ZnO/Al0.3125Ga0.6875N heterojunction on a (10−10) Al0.4375Ga0.5625N substrate; ML-HSE06 + SOC (remark: this method failed a lab check); conduction-band offset (Al0.3125Ga0.6875N minus ZnO) 0.72 eV
Na2AgAuO4 (#10), holmium on the sodium site; ML-r2SCAN with HSE06 band edges (remark: further charges may be stable; 4f levels left out); E(−/0) - E_VBM 1.78 eV
AlN (10-10) covered by WRh3; ML-r2SCAN with HSE06 band edges (remark: this method failed a lab check); n-SBH 3.04 eV
Fm-3m CaF2(111) on P63/mmc GaSe(0001); ML-r2SCAN+rVV10 with HSE06 band edges; valence-band offset (CaF2 minus GaSe) -4.11 eV
CrOs6WN4 (#36); ML-r2SCAN; ρ(300 K) 24.4 micro-ohm cm
Li2Y2B2TeO10 (#14); ML-HSE06; electronic dielectric constant 3.17
C7H3CdNO4 (P-1); ML-r2SCAN+U, with HSE06's ε∞; εs 4.99
amorphous Sb73Y17Sc10 oxynitride with 38% N; ML-HSE06 (remark: a learned potential made the glass); predicted bandgap with tail states 2.74 eV
Bi2CdTe4(01-15) (#166); ML-r2SCAN; IP 5.05 eV
Sr5TeSe4 (#87); ML-r2SCAN+rVV10 (remark: without LO-TO splitting); highest-frequency Γ mode without LO–TO splitting 170 1/cm
P6_3/mmc Mg (10-11) on a F-43m GaSb (100) substrate; ML-r2SCAN+rVV10 (remark: this method failed a lab check); W_sep 1.31 J/m^2
β-Al0.5In0.25Ga1.25O3/β-Al0.75In0.25GaO3 heterojunction on a (010) β-Al0.25Ga1.75O3 substrate; an ML model of a dielectric-dependent hybrid + SOC (remark: this method failed a lab check); conduction-band offset (β-Al0.75In0.25GaO3 minus β-Al0.5In0.25Ga1.25O3) 0.30 eV